ML-r2SCAN+U predicts that La7CuNi3W3O21 in Pm has a minimum lattice thermal conductivity of 1.11 W/(m K).

ML-r²SCAN gives Sr2AgCuZn4 in Amm2 (remark: probably metallic, and in good metals electrons carry most of the heat) a minimum lattice thermal conductivity of 0.519 W/(m K).

ML-r²SCAN gives Ag4DyO4 in I4/m (remark: probably metallic, and in good metals electrons carry most of the heat) a minimum lattice thermal conductivity of 0.641 W/(m K).

ML-r²SCAN predicts that Sc6CoNi2 in Immm (remark: probably metallic, and in good metals electrons carry most of the heat) has a minimum lattice thermal conductivity of 0.84 W/(m K).

ML-r²SCAN predicts that Mn4FePt5 in P4/mmm (remark: probably metallic, and in good metals electrons carry most of the heat) has a minimum lattice thermal conductivity of 0.93 W/(m K).

ML-r2SCAN+U gives CrNb2O6 in C2/m a minimum lattice thermal conductivity of 1.30 W/(m K).

ML-r2SCAN+rVV10 gives NbH17C16N2O5 in P-1 a minimum lattice thermal conductivity of 0.97 W/(m K).

ML-r²SCAN gives La5MgSc2Ni2Ir6 in I4mm (remark: probably metallic, and in good metals electrons carry most of the heat) a minimum lattice thermal conductivity of 0.515 W/(m K).

ML-r2SCAN+U predicts that HgCdFe4O8 in R3m has a minimum lattice thermal conductivity of 1.18 W/(m K).

ML-r²SCAN predicts that Nb3Zr3FeBi2 in P-62m (remark: probably metallic, and in good metals electrons carry most of the heat) has a minimum lattice thermal conductivity of 0.730 W/(m K).

ML-r²SCAN gives La2YGe in P4/mmm (remark: probably metallic, and in good metals electrons carry most of the heat) a minimum lattice thermal conductivity of 0.466 W/(m K).

ML-r²SCAN gives Pr4Cd4Te3Se6O in I-42m a minimum lattice thermal conductivity of 0.466 W/(m K).

ML-r2SCAN+rVV10 gives LiErUBr2Cl7 in C2 a minimum lattice thermal conductivity of 0.315 W/(m K).

ML-r2SCAN+U+rVV10 predicts that Ti4Cr5Au3O22 in C2/m (remark: probably metallic, and in good metals electrons carry most of the heat) has a minimum lattice thermal conductivity of 1.46 W/(m K).

ML-r²SCAN predicts that BaZn13 in Fm-3c (remark: probably metallic, and in good metals electrons carry most of the heat) has a minimum lattice thermal conductivity of 0.90 W/(m K).

ML-r²SCAN gives La4Mn3RuSi4 in P-4m2 (remark: probably metallic, and in good metals electrons carry most of the heat) a minimum lattice thermal conductivity of 0.667 W/(m K).

ML-r²SCAN gives ScZnRh4W2 in I4/m (remark: probably metallic, and in good metals electrons carry most of the heat) a minimum lattice thermal conductivity of 0.99 W/(m K).

ML-r²SCAN gives Ca2LaY3Sn8Ge4 in P4mm (remark: probably metallic, and in good metals electrons carry most of the heat) a minimum lattice thermal conductivity of 0.551 W/(m K).

ML-r²SCAN gives La2Ni3Si5 in Ibam (remark: probably metallic, and in good metals electrons carry most of the heat) a minimum lattice thermal conductivity of 1.16 W/(m K).

ML-r²SCAN predicts that Y2(BO3)(OH) in P21 has a minimum lattice thermal conductivity of 1.61 W/(m K).

ML-r²SCAN predicts that Y3Hf7Co2 in R-3m (remark: probably metallic, and in good metals electrons carry most of the heat) has a minimum lattice thermal conductivity of 0.562 W/(m K).

ML-r²SCAN gives Zn4Si9Au8 in P4/mmm (remark: probably metallic, and in good metals electrons carry most of the heat) a minimum lattice thermal conductivity of 0.611 W/(m K).

ML-r²SCAN predicts that NbIr4Fe in F-43m (remark: probably metallic, and in good metals electrons carry most of the heat) has a minimum lattice thermal conductivity of 0.98 W/(m K).

ML-r²SCAN predicts that Na16V2Sn3W2S25 in P-4m2 has a minimum lattice thermal conductivity of 0.482 W/(m K).

ML-r²SCAN predicts that MgRh3 in Pm-3m (remark: probably metallic, and in good metals electrons carry most of the heat) has a minimum lattice thermal conductivity of 1.08 W/(m K).

ML-r²SCAN gives Rh2CuTl in F-43m (remark: probably metallic, and in good metals electrons carry most of the heat) a minimum lattice thermal conductivity of 0.683 W/(m K).

ML-r²SCAN gives Sr5AgAu4 in P4/mmm (remark: probably metallic, and in good metals electrons carry most of the heat) a minimum lattice thermal conductivity of 0.358 W/(m K).

ML-r²SCAN gives strontium tellurate (SrTeO4) in Pbcn a minimum lattice thermal conductivity of 0.87 W/(m K).

ML-r²SCAN predicts that EuNi2Ga3 in Cmcm (remark: probably metallic, and in good metals electrons carry most of the heat) has a minimum lattice thermal conductivity of 0.822 W/(m K).

ML-r²SCAN predicts that Sc3Ga2Pt4 in C2/m (remark: probably metallic, and in good metals electrons carry most of the heat) has a minimum lattice thermal conductivity of 0.673 W/(m K).

ML-r²SCAN predicts that ScHfBi2 in R-3m (remark: probably metallic, and in good metals electrons carry most of the heat) has a minimum lattice thermal conductivity of 0.466 W/(m K).

ML-r²SCAN predicts that La8AlSi2 in R32 (remark: probably metallic, and in good metals electrons carry most of the heat) has a minimum lattice thermal conductivity of 0.371 W/(m K).